Estimated by a model fitted to DFT

{"formula": "3C-CSi", "case": "complex of a vanadium atom occupying a Si lattice site and a W atom occupying a Si lattice site", "xc": "surrogate HSE06", "remark": "shallow levels aren't counted", "(+/2+) double donor level below the conduction band [eV]": 1.44}
{"formula": "beta-Ga2O3", "sg": "C2/m", "case": "complex of hafnium in place of one gallium atom and potassium on the gallium site", "xc": "ML-estimated HSE06", "binding energy at E_F = the conduction band's bottom [eV]": 0.93}
{"formula": "monoclinic HfO2", "case": "F_i interstitial beside P on the O site", "xc": "ML-predicted HSE06", "Fermi-level-dependent binding energy at mid-gap [eV]": 0.99}
{"formula": "HfZrO4", "sg": "Pc", "case": "substitutional Ge on the Hf site adjacent to the Si-on-Hf substitution, an ordered alloy", "xc": "ML-predicted HSE06", "remark": "shallow levels aren't counted", "0/-2 level relative to the VBM [eV]": 4.2}
{"formula": "alpha-Al2O3", "sg": "R-3c", "case": "nearest-neighbour configuration of substitutional As on the Al site and the O monovacancy", "xc": "estimated HSE06", "binding energy of the complex formed via As_Al(-2) + v_O(-1) → As_Al–v_O(-3) [eV]": 2.49}
{"formula": "wurtzite AlN", "case": "Li_Al-Mn_Al pair", "xc": "ML-predicted HSE06", "remark": "shallow levels aren't counted", "(0/-1) level measured from the valence band maximum [eV]": 1.74}
{"formula": "C", "sg": "Fd-3m", "case": "F on C's site next to Ge on C's site", "xc": "ML-predicted HSE06", "binding energy, neutral complex from neutral partners [eV]": 2.65}
{"formula": "Y2O3", "case": "+3 state of P_int, bixbyite", "xc": "ML-predicted HSE06", "migration enthalpy [eV]": 1.84}
{"formula": "silicon", "case": "nearest-neighbor pair of a Na_i interstitial and an extra, interstitial hydrogen atom", "xc": "ML-estimated HSE06", "association energy for H_i(+1) + Na_i(+1) → H_i–Na_i(+2) [eV]": -0.32}
{"formula": "anatase TiO2", "sg": "I41/amd", "case": "S on O's site next to a vacancy of O", "xc": "ML-estimated HSE06", "binding energy (positive if they attract) (S_O(+6) + v_O(+2) → S_O–v_O(+8)) [eV]": -0.49}